| Formula | Symmetry | Method | Predicted band gap [eV] |
|---|---|---|---|
| SnAg2CaO4 | C2/c | ML-HSE | 2.2 |
| InLaSrSe4 | P21 | ML-HSE | 2.3 |
| Tl3Cd2Br7 | I4/mmm | ML-HSE | 3.3 |
| Pb4PuMo5 | I4/mmm | ML-HSE | 0.0 |
| In2(CO3)3 | P2/m | ML-HSE | 5.2 |
| Y2Al2O7 | Fd-3m | ML-HSE | 0.1 |
| CdRb2SiS4 | Fddd | ML-HSE | 3.9 |
| Sb7Mg(P2O7)4 | C2 | ML-HSE | 0.5 |
| sodium lanthanum oxide | Pnma | ML-HSE | 5.0 |
| In4SbP3 | Amm2 | ML-HSE | 0.5 |
| C12H9ClMnN8 | P-1 | ML-HSE | 2.9 |
| ZnSrS2 | Pca21 | an ML model of an optimally tuned hybrid with spin-orbit coupling | 3.9 |